ML-r2SCAN+rVV10 and r2SCAN predicts that Th5Cu2P8Se20 in No. 84 has a strongest infrared line wavenumber of 353 cm⁻¹.